Machine-learning estimates for materials that may not exist (not calculations).

crystal, symmetry, functional, log moment slope with log volume
TiH7BrCuN2O6, Pnma, ML-r2SCAN+rVV10, 0.02